All results below come from a machine-learned surrogate that estimates what the named method would give; none is a calculation or measurement. Some random noise has been added.

We report the surrogate HSE06 complex binding energy (sum of the two neutral formation energies minus that of the neutral pair) for the first-neighbour pair formed by one C atom adsorbed on the sheet and one Nb atom in place of a host Mo atom in monolayer MoSe2 as 1.0 eV.
The value we adopt for the surrogate HSE06 association energy (energy released on pairing, with all species neutral) of the Ti adatom with a single Cl atom replacing Se as its nearest neighbour in monolayer WSe2 is about 3.3 eV.
The surrogate HSE06 binding energy for the Zr interstitial with Cl at an interstitial site as its nearest neighbour in hexagonal La2O3 (remark: all defects neutral) is 3.98 eV.
This section concerns the nearest-neighbour pair of one vanadium atom in place of a host Zr atom and a single Si vacancy in zircon, ZrSiO4 (remark: all defects neutral), whose pairwise binding energy in surrogate HSE06 is 5.7 eV.
With surrogate HSE06, the pair stabilization energy (energy saved by combining two neutral defects into a neutral complex) for a single N interstitial paired with an extra Sc atom between lattice sites at nearest-neighbour distance in 3C-SiC is 3.9 eV.
